| formula | space group | system | theory | remark | result |
|---|---|---|---|---|---|
| O30 Pb1 V12 | P1 | - | ML-r²SCAN+U | without LO-TO splitting | ω<sub>max</sub>(Γ) 1069 cm^-1 |
| 1L-SnS<sub>2</sub> in contact with In(001) | - | - | ML-r²SCAN+rVV10 with HSE06 band edges | this method failed a lab check | Schottky barrier height for electrons 0.20 eV |
| Nb(110)/BaO-terminated BaSnO<sub>3</sub>(001) stack | - | - | ML-r²SCAN+rVV10 with HSE06 band edges | - | Schottky barrier height for electrons -0.73 eV |
| SrBaTeSe | R3m | at 300 K | ML-r²SCAN+rVV10 | - | κ<sub>lat</sub> without phonon-isotope scattering 5.2 W m⁻¹ K⁻¹ |
| a-HfO<sub>2</sub> with an IrCa overlayer | - | - | ML-DFT-r2SCAN | a learned potential made the glass | work per unit area to separate the interface without relaxation 2.74 J m⁻² |
| monolayer BiOCl on In(101) | - | - | ML-r²SCAN+rVV10 | - | energy per unit area to separate the interface into unrelaxed slabs 0.29 J m⁻² |
| Au10 Fe5 In1 Sn2 | Cmmm | - | ML-DFT-r2SCAN | - | formation energy from the elements 0.02 eV/atom |
| As6 Cd1 O24 Sn4 | P2<sub>1</sub>/c | - | ML-DFT-r2SCAN | - | estimated energy gap 2.87 eV |
| Ca1 Cu2 O4 | Pmna | (100) facet | ML-RPBE | - | energy of hydrogen adsorption with the revised Perdew–Burke–Ernzerhof (RPBE) functional -1.52 eV |
| ScI2F | Immm | - | ML-r²SCAN+rVV10 | - | m<sub>h</sub>* 0.70 m_e |
| Co-doped Ru at 800 K | - | - | ML-DFT-r2SCAN | - | GB segregation free energy -0.33 eV |
| Ir1 Mg2 Ni1 Sb2 Zn2 | Pnnm | (110) facet | ML-r²SCAN+rVV10 | - | work function Φ 3.99 eV |
| Br6 Cs1 In1 Tl2 | C2 | - | ML-r²SCAN+rVV10 | - | m<sub>h</sub>* 2.02 m_e |
| Ca1 Rh1 Te1 | P2<sub>1</sub>3 | (100) facet | ML-DFT-r2SCAN | - | ionisation energy 3.71 eV |
| Ca2 Co1 F33 Mg6 | C2/m | - | ML-DFT-r2SCAN | - | m<sub>h</sub>* 11.6 m_e |
| Im-3m K(110) on R-3m B6P(10-11) | - | - | ML-r²SCAN+rVV10 with HSE06 band edges | this method failed a lab check | Schottky barrier height for electrons 1.40 eV |
| Ag3 Ba3 Te6 Tl1 | Cmc2<sub>1</sub> | - | ML-r²SCAN+rVV10 | - | compression modulus 35.1 GPa |
| Pt1 Rh1 W2 | P4/mmm | (100) facet | ML-DFT-r2SCAN | - | work function Φ 4.61 eV |
| F-doped Ag at 800 K | - | - | ML-DFT-r2SCAN | - | GB segregation free energy -0.59 eV |
| As5 Ga4 Ti11 V4 | Amm2 | - | ML-DFT-r2SCAN | - | G 86 GPa |
| a-HfO<sub>2</sub> with a largely disordered AlBe overlayer | - | - | ML-DFT-r2SCAN | a learned potential made the glass | work per unit area to separate the interface without relaxation 2.54 J m⁻² |
| Ac3B14 | P4/mmm | - | ML-r²SCAN+rVV10 | - | formation energy from the elements -0.62 eV/atom |
| HfZr2S6 | Ibam | - | ML-DFT-HSE06 | - | clamped-ion dielectric permittivity ε(∞) 7.22 |
| Al1 N1 Ti3 | Cmcm | - | ML-DFT-r2SCAN | - | electrical resistivity at 300 K 27.2 μΩ·cm |
| Au1 Br6 Os1 | C2/m | - | ML-r²SCAN+rVV10 | - | CBM effective mass 2.34 m_e |
| ZrRe2 | R-3m | (10-14) surface | ML-DFT-r2SCAN | - | surface energy σ 3.00 J m⁻² |
| Co7 Cr1 | Im-3m | - | ML-DFT-r2SCAN | - | formation energy from the elements 0.10 eV/atom |
| Cr3 Re1 Sb8 | C2/m | single Sb ↔ Cr site swap, charge: 0 | ML-r²SCAN+rVV10 | - | site-exchange energy for two neighboring atoms 2.58 eV |
| Ga1 Ir2 Sr2 | Cmce | (010) facet | ML-RPBE | - | energy of hydrogen adsorption with the revised Perdew–Burke–Ernzerhof (RPBE) functional -0.59 eV |
| Ag1 K1 O4 S1 | P31c | (10-10) facet | ML-DFT-r2SCAN | - | surface energy σ 0.31 J m⁻² |
| tetragonal TiAl(001)/tetragonal Nb<sub>5</sub>Se<sub>4</sub>(100) | - | - | ML-r²SCAN+rVV10 | this method failed a lab check | work per unit area to separate the interface into two free surfaces 2.44 J m⁻² |
| Si4TeS3 | P-1 | - | ML-DFT-HSE06 | - | clamped-ion dielectric permittivity ε(∞) 9.6 |